Estimates for ideal, clean interfaces

{"compound": "BeS(110) covered by Sr3GeO(100)", "method": "estimated r2SCAN+rVV10", "separation work [J/m2]": 0.67}